* Cd2SnO4 [C2/c], O vacancy: ML-r²SCAN with HSE06 band edges (remark: further charges may be stable) transition level ε(0/1+) measured from the VBM 2.11 eV
* anosovite-type Ta3N5, point defect Mn_Ta: ML-hybrid DFT (HSE06) (remark: further charges may be stable) transition level ε(0/1+) measured from the VBM 0.02 eV
* Sr6CaHf(YO3)6 [R-3], Y vacancy: ML-r²SCAN with HSE06 band edges (remark: further charges may be stable) transition level ε(0/1+) measured from the VBM 0.98 eV
* ZnAlSbS [R3m], Al on Zn's site: ML-r²SCAN+rVV10 with HSE06 band edges (remark: further charges may be stable) transition level ε(0/1+) measured from the VBM 0.92 eV